Estimated by a model fitted to DFT

tetragonal Ta₃B₂ (110) on hexagonal HfB₂ (101̄1) was studied in ML-r2SCAN+rVV10, where its work per unit area to separate the interface into two free surfaces equals 5.07 J m⁻².
Within ML-r2SCAN+rVV10, TiN (001) on top of RhSi (001) (FeSi type) (remark: this method has passed no lab check, and failed one on pairs that react) is found to have a reversible work per unit area to separate the interface into two free surfaces of 1.78 J m⁻².